Estimated by a model fitted to DFT

Task: estimate the surrogate hybrid DFT (HSE06) result for the phosphorus-manganese pair (P_N–Mn_Ga) in wurtzite GaN (space group P6₃mc, hexagonal) (remark: shallow levels aren't counted).
Answer: ε(2+/1+) − Ev 0.47 eV

Q: What does ML-estimated hybrid DFT (HSE06) give for the zinc-silver pair (Zn_Si–Ag_Si) in tetragonal HfSiO₄ (space group I4₁/amd, tetragonal)?
A: The binding energy Eb (energy released on pairing) for (Ag_Si-Zn_Si)[3-] from Ag_Si[1-] + Zn_Si[2-] is -0.13 eV.

Q: What does surrogate hybrid DFT (HSE06) give for Si on Zn's site next to interstitial C in wurtzite ZnO (space group P63mc) (remark: shallow levels aren't counted)?
A: The ε(4+/3+) − Ev is 0.27 eV.

Task: estimate the ML-predicted hybrid DFT (HSE06) result for the oxygen-lanthanum pair (O_C–La_Si) in 4H-SiC.
Answer: binding energy Eb (energy released on pairing) for (La_Si-O_C)[1+] from La_Si[1-] + O_C[2+] 2.93 eV

Q: What does ML-estimated hybrid DFT (HSE06) give for the nitrogen-lanthanum pair (N_O–La_Ge) in quartz-type GeO₂?
A: The binding energy Eb (energy released on pairing) for Fermi energy at mid-gap is 0.42 eV.

Q: What does ML-predicted DFT (r2SCAN) give for diffusion of interstitial strontium in rhombohedral YOF (space group R3̄m, rhombohedral) (doubly positive)?
A: The migration barrier is 1.84 eV.

Task: estimate the estimated hybrid DFT (HSE06) result for an aluminum-vacancy complex (V_Si–Al_Si) in Si-I (remark: shallow levels aren't counted).
Answer: ε(1-/2-) − Ev 1.08 eV

Q: What does ML-estimated hybrid DFT (HSE06) give for N on O's site next to interstitial Cu in theta-Al2O3 (space group C2/m) (remark: shallow levels aren't counted)?
A: The ε(0/2-) − Ev is 6.52 eV.

Task: estimate the estimated hybrid DFT (HSE06) result for the carbon-hafnium pair (Cᵢ–Hf_Ga) in zinc-blende GaAs (space group F4̄3m, cubic).
Answer: binding energy Eb (energy released on pairing) for neutral defects 1.07 eV

Q: What does ML-estimated hybrid DFT (HSE06) give for the oxygen-tungsten pair (Oᵢ–W_Hf) in ferroelectric orthorhombic HfO₂ (remark: shallow levels aren't counted)?
A: The ε(0/1-) − Ev is 3.44 eV.

Task: estimate the ML-estimated DFT (r2SCAN) result for diffusion of interstitial carbon in zinc-blende BAs (space group F4̄3m, cubic) (doubly positive).
Answer: migration barrier 1.18 eV

Q: What does estimated hybrid DFT (HSE06) give for the hydrogen-sodium pair (Hᵢ–Na_Cu) in cuprite Cu₂O?
A: The binding energy Eb (energy released on pairing) for neutral defects is 0.19 eV.

Task: estimate the surrogate hybrid DFT (HSE06) result for the vanadium interstitial adjacent to the lithium interstitial in monoclinic ZnGaInO₄ (space group P2/m, monoclinic) (ordered arrangement of the alloy atoms) (remark: shallow levels aren't counted).
Answer: Ec − ε(4+/3+) 1.57 eV

Q: What does ML-hybrid DFT (HSE06) give for Nb on Sn's site next to O on Sn's site in rutile SnO2 (space group P42/mnm)?
A: The binding energy Eb (energy released on pairing) for (Nb_Sn-O_Sn)[1+] from Nb_Sn[1+] + O_Sn[0] is 0.77 eV.

Q: What does surrogate hybrid DFT (HSE06) give for the vacancy-yttrium pair (V_Te–Y_Zn) in sphalerite ZnTe?
A: The binding energy Eb (energy released on pairing) for (Y_Zn-V_Te)[3+] from Y_Zn[1+] + V_Te[2+] is -0.31 eV.

Q: What does surrogate DFT (r2SCAN) give for diffusion of interstitial germanium in zinc-blende InP (space group F4̄3m, cubic) (doubly negative)?
A: The migration barrier is 1.18 eV.

Q: What does surrogate hybrid DFT (HSE06) give for the iron-phosphorus pair (Feᵢ–P_Ge) in alpha-Ge?
A: The binding energy Eb (energy released on pairing) for (P_Ge-Feᵢ)[2+] from P_Ge[1+] + Feᵢ[1+] is -0.27 eV.

Q: What does surrogate hybrid DFT (HSE06) give for Ti on Al's site next to interstitial K in wurtzite AlN (space group P63mc)?
A: The binding energy Eb (energy released on pairing) for (Ti_Al-Kᵢ)[0] from Ti_Al[1-] + Kᵢ[1+] is 1.16 eV.

Task: estimate the ML-hybrid DFT (HSE06) result for the fluorine-manganese pair (Fᵢ–Mn_Ti) in anatase (TiO₂).
Answer: binding energy Eb (energy released on pairing) for neutral defects 0.41 eV

Q: What does surrogate hybrid DFT (HSE06) give for the zirconium-germanium pair (Zr_B–Ge_B) in hexagonal BN (remark: shallow levels aren't counted)?
A: The ε(1-/2-) − Ev is 5.14 eV.

Task: estimate the estimated hybrid DFT (HSE06) result for the oxygen-sulfur pair (Oᵢ–S_O) in monoclinic ZrO₂ (remark: shallow levels aren't counted).
Answer: Ec − ε(6+/4+) 4.56 eV

Task: estimate the ML-hybrid DFT (HSE06) result for diffusion of interstitial hafnium in ordered zinc-blende In₀.₅Ga₀.₅As (space group P4̄m2, tetragonal) (singly positive).
Answer: migration barrier 1.32 eV

Q: What does estimated hybrid DFT (HSE06) give for Fe on Si's site next to interstitial K in α-quartz SiO2 (space group P3221)?
A: The binding energy Eb (energy released on pairing) for (Fe_Si-Kᵢ)[0] from Fe_Si[1-] + Kᵢ[1+] is 1.28 eV.

Task: estimate the ML-predicted DFT (r2SCAN) result for diffusion of interstitial nitrogen in rhombohedral AlLaO₃ (space group R3̄c, rhombohedral) (triply positive).
Answer: migration barrier 0.92 eV